Predictions of a model fitted to DFT for known or invented materials (not first-principles results)

At the ML-r²SCAN with HSE06 band edges level, interstitial H in Na3SbO3 (I-43m) (remark: further charges may be stable) shows a (1+/0) thermodynamic transition level above the valence band edge of 2.2 eV. According to ML-r²SCAN with HSE06 band edges, a Mg antisite on the Sr site in hexagonal Sr3MgSb2O9 (#194) (remark: further charges may be stable) has a (1+/0) thermodynamic transition level above the valence band edge of 0.7 eV.